Estimates only: a machine-learned model predicted what each named method would give, and no value below is a calculation or measurement. Some random noise has been added.

For Bi on Cu's site next to interstitial Sc in Cu2O (Pn-3m), the pairing energy (neutral defects, positive means attraction) expected from ML-estimated HSE06 hybrid DFT is 2.0 eV.
For a system consisting of the vacancy–manganese complex (Vac_Al–Mnᵢ) in AlAs, the ML-estimated HSE06 hybrid DFT binding energy (positive if they attract) (between neutral defects) is 4.45 eV.
ML-estimated HSE06 hybrid DFT puts the binding energy (positive if they attract) (between neutral defects) for the Ag-Ca pair (Ag_{i}–Ca_{Mo}) in molybdenite (MoS2) (P63/mmc, hexagonal) at 1.7 eV.
Note that the ML-estimated HSE06 hybrid DFT pair binding energy (energy cost of separating the pair) for neutral pair from neutral constituents for Bi on Te's site next to W on Zn's site in ZnTe (F-43m) is about 2.58 eV.
Within the ML-estimated HSE06 hybrid DFT approximation, the association energy (positive = bound) for neutral defects for a copper interstitial defect next to a gallium-for-zinc substitution in zinc-blende ZnS (F-43m, no. 216) takes the value 1.1 eV.
Property: binding energy (positive if they attract) (between neutral defects); system: the N–Ta complex (N_i–Ta_i) in 4H-carborundum; ML-estimated HSE06 hybrid DFT value: 3.4 eV.
ML-estimated HSE06 hybrid DFT | the Sb–P complex (SbO–PO) in corundum (Al$_{2}$O$_{3}$) | binding energy (positive if they attract) (between neutral defects) | 2.2 eV
In the ML-estimated HSE06 hybrid DFT description of an aluminum vacancy neighboring lanthanum-site palladium in rhombohedral perovskite lanthanum aluminum oxide, the binding energy of the complex (isolated defects minus complex) for neutral defects is about 0.03 eV.
If ML-estimated HSE06 hybrid DFT is used for Zn on Al's site next to interstitial Co in zinc-blende AlAs (F-43m), the resulting E<sub>b</sub> (positive means attraction) for neutral pair from neutral constituents is 2.15 eV.
